Surrogate-model predictions

Formula; Functional; Remark; Result
Immm Na2PtO2(010) on P-3m1 HfSe2(0001); surrogate r2SCAN+rVV10; -; work of interfacial separation 0.6 J m-2
bcc Na(110) on top of cubic Rb2Te(110); surrogate r2SCAN+rVV10; this method failed a lab check: work of separation; work of interfacial separation 0.3 J m-2
orthorhombic IrSi(101) on top of cubic Ir(110); surrogate r2SCAN+rVV10; -; work of interfacial separation 4.5 J m-2
V-terminated SrVO3(001)–Be(0001) interface; surrogate r2SCAN+rVV10; this method has passed no lab check, and failed one on pairs that react; work of separation (WoS) 1.6 J m-2
Fd-3m LaMg2(100) on R-3 NiTiO3(0001); surrogate r2SCAN+rVV10; this method failed a lab check: work of separation; work of interfacial separation 2.5 J m-2
GaN(11−20)–Ca(111) interface; surrogate r2SCAN+rVV10; this method failed its lab check; work of separation (WoS) 2.1 J m-2
cubic ZrIr3(111) on top of trigonal PtS2(0001); surrogate r2SCAN+rVV10; this method failed a lab check: work of separation; work of interfacial separation 2 J m-2
ZnGa2O4(001)–Fe(110) interface; surrogate r2SCAN+rVV10; this method failed a lab check: a work of adhesion's change between two substrates; work of separation (WoS) 1.7 J m-2
cubic ZnSe(110) on top of orthorhombic AlInN2(100) [wurtzite (11-20)]; surrogate r2SCAN+rVV10; -; work of interfacial separation 1 J m-2
Fm-3m Pt(110) on P63/mmc K3P(0001); surrogate r2SCAN+rVV10; this method failed a lab check: work of separation; work of interfacial separation 1.6 J m-2
monoclinic Pd7Se2(001) on top of hexagonal Hf(0001); surrogate r2SCAN+rVV10; -; work of interfacial separation 4.4 J m-2
cubic LaSb(100) on top of orthorhombic PtO2(010); surrogate r2SCAN+rVV10; this method failed a lab check: work of separation; work of interfacial separation 3.8 J m-2
C15 LuIr2(100) on top of cubic NiAl(110); surrogate r2SCAN+rVV10; -; work of interfacial separation 3.7 J m-2
monoclinic HfSe3(001) on top of tetragonal BaWO4(001); surrogate r2SCAN+rVV10; -; work of interfacial separation 0.3 J m-2
orthorhombic Ti3B4(001) on top of orthorhombic BiInO3(100); surrogate r2SCAN+rVV10; this method failed a lab check: work of separation; work of interfacial separation 3 J m-2
cubic V3Sn(100) on top of tetragonal W5Si3(100); surrogate r2SCAN+rVV10; -; work of interfacial separation 3.6 J m-2
tetragonal Zr2Ni(110) on top of cubic Rb2Te(111); surrogate r2SCAN+rVV10; this method failed a lab check: work of separation; work of interfacial separation 0.7 J m-2
tetragonal Ba2Nb5O9(001) on top of tetragonal TaMoN(001); surrogate r2SCAN+rVV10; -; work of interfacial separation 2.7 J m-2
hexagonal Be(0001) on top of cubic Ba3SnO(110); surrogate r2SCAN+rVV10; -; work of interfacial separation 1.2 J m-2
cubic Fe(110) on top of tetragonal TaP(101); surrogate r2SCAN+rVV10; -; work of interfacial separation 4.1 J m-2
F-43m CdTe(100) on Amm2 BaTiO3(100); surrogate r2SCAN+rVV10; -; work of interfacial separation 0.6 J m-2
orthorhombic ZrSi(010) on top of hexagonal Zr5Al3C(10-10); surrogate r2SCAN+rVV10; -; work of interfacial separation 3.2 J m-2
hexagonal Hf(0001) on top of A15 Nb3Te(111); surrogate r2SCAN+rVV10; -; work of interfacial separation 3.7 J m-2
cubic GaN(100) on top of orthorhombic GeAsSe(001); surrogate r2SCAN+rVV10; -; work of interfacial separation 0.6 J m-2